Crystal  Space group  Case  Method  Remark  Result
melt-quenched amorphous As75Zn18Ge7  -  -  ML-r2SCAN  a learned potential made the glass  static dielectric constant 16.6
bismuth niobate  C2/c  Nb(Bi) defect  ML-HSE06  further charges may be stable  transition level above valence band (0/-1) 3.50 eV
Na (110) [Im-3m] on top of ZnPtF6 (01-12) [R-3]  -  -  ML-r2SCAN+rVV10  this method failed a lab check  work of separation 3.25 J/m²
copper selenide (Cu7Se4)  P21212  (100) surface  ML-r2SCAN+rVV10  -  surface energy 0.55 J/m²